Values estimated by a neural network for real and hypothetical materials (not calculations).

Calculations on monolayer BiOBr/Pd(100) with ML-r²SCAN+rVV10 yield an unrelaxed work of separation W_sep of 0.80 J m-2.

With ML-r²SCAN, we obtain for rhombohedral Fe₈Cr(011̄2) (R3̄) a surface energy γ of 2.59 J m-2.